These calculated values have been blurred a little, so none is exact

Crystal, Space group, Case, Theory, Remark, Result
h-BN, P63/mmc, B on N's site, approximate hybrid DFT (HSE06), -, transition level below conduction band (-1/-2) 0.71 eV
monoclinic IGZO, P2/m, "nearest-neighbor N_{O}–W_{In} pair, an ordered alloy", approximate hybrid DFT (HSE06), N_O–W_In(+7) has rearranged away from the named sites; N_O–W_In(+7) may not be converged; N_O–W_In(+5) is lower with its parts further apart; the host may rearrange around N_O–W_In(+5); N_O–W_In(+5) may not be converged, transition level below conduction band (+7/+5) 2.75 eV
monoclinic HfO2, P21/c, N on O's site next to Y on Hf's site, approximate hybrid DFT (HSE06), -, transition level below conduction band (+4/+3) 5.74 eV